Estimates, from a fitted model

The ML-estimated highest optical phonon frequency of Zn0.3Mn0.7Se (F-43m) is 222 cm^-1 at ambient temperature.
Cs2Nb4SiH2O14; ML-estimated highest optical phonon frequency; 200 meV